Neural-network predictions for known or invented materials:

| Formula | Space group | Theory | Remark | Result |
|---|---|---|---|---|
| MnNb (001) surface | Pmma, No. 51 | ML-r2SCAN | - | WF 4.45 eV |
| amorphous Mo71Bi29 oxide | - | ML-r2SCAN+rVV10 | a learned potential made the glass | Young's modulus E 41.9 GPa |